formula; functional; remark; result
In0.25Ga0.75As/In0.625Al0.375As heterojunction, (001) orientation, at the in-plane lattice constant of In0.25Al0.75As; ML-HSE06+SOC; this method failed a lab check; valence-band edge of In0.25Ga0.75As above that of In0.625Al0.375As 0.09 eV
Si0.875Ge0.125/ZnS0.625Se0.1875Te0.1875 on GaAs(001); ML-HSE06+SOC; this method failed a lab check; valence-band edge of Si0.875Ge0.125 above that of ZnS0.625Se0.1875Te0.1875 0.74 eV
Hg0.0625Zn0.0625Mg0.875Te/ZnSe heterojunction, (001) orientation, at the in-plane lattice constant of CdTe; ML-HSE06+SOC; this method failed a lab check; valence-band edge of Hg0.0625Zn0.0625Mg0.875Te above that of ZnSe -0.33 eV
GaAs0.125Sb0.875/In0.5Ga0.5P0.5Sb0.5 heterojunction, (001) orientation, at the in-plane lattice constant of GaSb; ML-HSE06+SOC; this method failed a lab check; valence-band edge of GaAs0.125Sb0.875 above that of In0.5Ga0.5P0.5Sb0.5 0.27 eV
In0.625Al0.25Ga0.125As/In0.3125Al0.1875Ga0.5As0.4375P0.5625 heterojunction, (001) orientation, at the in-plane lattice constant of GaSb; ML-HSE06+SOC; this method failed a lab check; valence-band edge of In0.625Al0.25Ga0.125As above that of In0.3125Al0.1875Ga0.5As0.4375P0.5625 -0.06 eV
In0.875Al0.125As0.1875P0.8125/In0.9375Ga0.0625As0.5P0.5 on InP(001); ML-HSE06+SOC; this method failed a lab check; valence-band edge of In0.875Al0.125As0.1875P0.8125 above that of In0.9375Ga0.0625As0.5P0.5 -0.25 eV
GaSb/Al0.8125Ga0.1875Sb on In0.375Al0.625As(001); ML-HSE06+SOC; this method failed a lab check; valence-band edge of GaSb above that of Al0.8125Ga0.1875Sb 0.38 eV
Zn0.5625Cd0.4375Se/Al0.5Ga0.5As heterojunction, (001) orientation, at the in-plane lattice constant of Zn0.0625Cd0.5625Mg0.375Se; ML-HSE06+SOC; this method failed a lab check; valence-band edge of Zn0.5625Cd0.4375Se above that of Al0.5Ga0.5As -0.73 eV
GaAs0.375Sb0.625/In0.3125Al0.6875As heterojunction, (001) orientation, at the in-plane lattice constant of InP; ML-HSE06+SOC; this method failed a lab check; valence-band edge of GaAs0.375Sb0.625 above that of In0.3125Al0.6875As 0.83 eV
In0.125Al0.875N/Mg0.25Cd0.0625Zn0.6875O heterojunction, (0001) orientation, at the in-plane lattice constant of Al0.5625Ga0.4375N; ML-HSE06+SOC; this method failed a lab check; valence-band edge of In0.125Al0.875N above that of Mg0.25Cd0.0625Zn0.6875O -0.39 eV
Al0.5Ga0.5As/In0.3125Ga0.6875P heterojunction, (110) orientation, at the in-plane lattice constant of GaAs; ML-HSE06+SOC; this method failed a lab check; valence-band edge of Al0.5Ga0.5As above that of In0.3125Ga0.6875P 0.14 eV
Zn0.1875Cd0.8125Se/Al0.75Ga0.25As0.3125Sb0.6875 heterojunction, (001) orientation, at the in-plane lattice constant of InP; ML-HSE06+SOC; this method failed a lab check; valence-band edge of Zn0.1875Cd0.8125Se above that of Al0.75Ga0.25As0.3125Sb0.6875 -1.17 eV
In0.875Al0.125As0.5625P0.4375/In0.125Al0.0625Ga0.8125As0.0625Sb0.9375 on InAs0.25P0.75(001); ML-HSE06+SOC; this method failed a lab check; valence-band edge of In0.875Al0.125As0.5625P0.4375 above that of In0.125Al0.0625Ga0.8125As0.0625Sb0.9375 -1.00 eV
GaAs0.875P0.125/AlP on AlP(001); ML-HSE06+SOC; this method failed a lab check; valence-band edge of GaAs0.875P0.125 above that of AlP 1.25 eV
Hg0.4375Zn0.5625S/Zn0.0625Mg0.9375S0.6875Te0.3125 heterojunction, (001) orientation, at the in-plane lattice constant of InP; ML-HSE06+SOC; this method failed a lab check; valence-band edge of Hg0.4375Zn0.5625S above that of Zn0.0625Mg0.9375S0.6875Te0.3125 -0.08 eV
Si0.1875Ge0.8125/GaAs heterojunction, (001) orientation, at the in-plane lattice constant of Si; ML-HSE06+SOC; this method failed a lab check; valence-band edge of Si0.1875Ge0.8125 above that of GaAs 0.39 eV
InAs0.375P0.5625Sb0.0625/Hg0.1875Cd0.0625Mg0.75Se heterojunction, (001) orientation, at the in-plane lattice constant of AlSb; ML-HSE06+SOC; this method failed a lab check; valence-band edge of InAs0.375P0.5625Sb0.0625 above that of Hg0.1875Cd0.0625Mg0.75Se 1.04 eV
In0.4375Al0.3125Ga0.25As/Al0.0625Ga0.9375As0.3125Sb0.6875 heterojunction, (110) orientation, at the in-plane lattice constant of GaSb; ML-HSE06+SOC; this method failed a lab check; valence-band edge of In0.4375Al0.3125Ga0.25As above that of Al0.0625Ga0.9375As0.3125Sb0.6875 -0.50 eV
Al0.125Ga0.875As0.5625Sb0.4375/AlAs heterojunction, (001) orientation, at the in-plane lattice constant of InP; ML-HSE06+SOC; this method failed a lab check; valence-band edge of Al0.125Ga0.875As0.5625Sb0.4375 above that of AlAs 0.75 eV
Al0.125Ga0.875Sb/CdS heterojunction, (001) orientation, at the in-plane lattice constant of In0.625Al0.375As; ML-HSE06+SOC; this method failed a lab check; valence-band edge of Al0.125Ga0.875Sb above that of CdS 2.06 eV
InAs0.25P0.75/Al0.75Ga0.25As heterojunction, (001) orientation, at the in-plane lattice constant of In0.1875Al0.8125Sb; ML-HSE06+SOC; this method failed a lab check; valence-band edge of InAs0.25P0.75 above that of Al0.75Ga0.25As -0.12 eV
In0.25Al0.1875Ga0.5625As/Al0.5Ga0.5As0.4375Sb0.5625 heterojunction, (001) orientation, at the in-plane lattice constant of ZnSe; ML-HSE06+SOC; this method failed a lab check; valence-band edge of In0.25Al0.1875Ga0.5625As above that of Al0.5Ga0.5As0.4375Sb0.5625 -0.54 eV
CdSe/MgS0.3125Se0.6875 heterojunction, (001) orientation, at the in-plane lattice constant of In0.375Al0.625As; ML-HSE06+SOC; this method failed a lab check; valence-band edge of CdSe above that of MgS0.3125Se0.6875 1.05 eV
In0.75Ga0.25As0.625P0.375/In0.5Ga0.5As0.5Sb0.5 heterojunction, (001) orientation, at the in-plane lattice constant of Zn0.375Cd0.625Se; ML-HSE06+SOC; this method failed a lab check; valence-band edge of In0.75Ga0.25As0.625P0.375 above that of In0.5Ga0.5As0.5Sb0.5 -0.64 eV